SrLaFeTiO6 (R3), neutral vacancy on the O sublattice, oxygen chemical potential at its upper limit by ML-r2SCAN → defect formation energy 4.7 eV
Zr5Hf7O24 (Pc) by ML-r2SCANh (remark: without LO-TO splitting) → highest Γ-point phonon frequency 789 cm-1
Tl in the Ru matrix (T = 600 K) by ML-r2SCAN → free energy of solute segregation to grain boundaries -1.0 eV
two-layer GaOI slab by ML-r2SCAN+rVV10 (remark: this method failed a lab check) → interlayer separation energy 0.23 J m-2